Machine-learning estimates, not calculations

{"compound": "hexagonal Hf(0001)/tetragonal Ta2Si(101) interface", "method": "estimated r2SCAN+rVV10", "work of separation [J/m²]": 4.28}